Surrogate-model predictions

formula & symmetry & system & theory & remark & charge-state transition level (2+/+) referenced to the VBM [eV] \\
\hline
monoclinic HfO2 & P21/c & Sr on Hf's site next to interstitial Ni & ML-HSE06 & shallow levels aren't counted & 0.58 \\